Properties predicted by machine learning

With ML-r2SCAN, we obtain for the crystalline Nb3TiN4–a-Al2O3 interface (remark: a learned potential made the glass) a unrelaxed work of separation of 1.2 J/m². Calculations on the crystalline Nb3Ru–a-ZrO2 interface, with 4.5 O/nm² at the interface with ML-r2SCAN (remark: a learned potential made the glass) yield a unrelaxed work of separation of 3.4 J/m². With ML-r2SCAN, we obtain for Be3Cd on amorphous SiO2 (remark: a learned potential made the glass) a unrelaxed work of separation of 1.1 J/m². Calculations on Nb3Co on amorphous ZrO2 with ML-r2SCAN (remark: a learned potential made the glass) yield a unrelaxed work of separation of 3.3 J/m². With ML-r2SCAN, we obtain for the Re3Pd–a-ZrO2 interface (remark: a learned potential made the glass) a unrelaxed work of separation of 1.9 J/m². Calculations on Ba3Re on amorphous HfO2 with ML-r2SCAN (remark: a learned potential made the glass) yield a unrelaxed work of separation of 2.4 J/m². Calculations on the Tl3Pt–a-HfO2 interface with ML-r2SCAN (remark: a learned potential made the glass) yield a unrelaxed work of separation of 0.3 J/m². Calculations on Ti3Zr on amorphous ZrO2 with ML-r2SCAN (remark: a learned potential made the glass) yield a unrelaxed work of separation of 4.6 J/m². With ML-r2SCAN, we obtain for the RhPb–a-SiO2 interface (remark: a learned potential made the glass) a unrelaxed work of separation of 0.0 J/m². Calculations on Hf3Al on amorphous ZrO2 with 7 O/nm² between them with ML-r2SCAN (remark: a learned potential made the glass) yield a unrelaxed work of separation of 3.5 J/m². With ML-r2SCAN, we obtain for the largely disordered LaW–a-ZrO2 interface, with 4.5 O/nm² at the interface (remark: a learned potential made the glass) a unrelaxed work of separation of 3.9 J/m². Calculations on crystalline V3ZrC4 on amorphous HfSiO4 with ML-r2SCAN (remark: a learned potential made the glass) yield a unrelaxed work of separation of 1.0 J/m².